These calculated values have been blurred a little, so none is exact

Within approximate HSE06, Ge on Al's site next to a vacancy of Al in α-Al2O3 (R-3c) (remark: Ge_Al–v_Al can rearrange into a lower defect; v_Al can rearrange into a lower defect) is found to have a binding energy of the complex (isolated defects minus complex) for neutral defects of 5.46 eV. Vacancy-mediated Si diffusion on the Zn sublattice in zinc-blende ZnS (neutral charge state) was studied in approximate r²SCAN, where its barrier to long-range migration in three dimensions equals 2.3 eV. Within approximate HSE06, migration of the S interstitial in 4H-SiC (neutral charge state) is found to have a (0 0 1) in-plane migration barrier of 1.09 eV. Migration of the Au interstitial in hexagonal La$_2$O$_3$ (1+ charge state) was studied in approximate r²SCAN, where its (0 0 1) in-plane migration barrier equals 0.51 eV.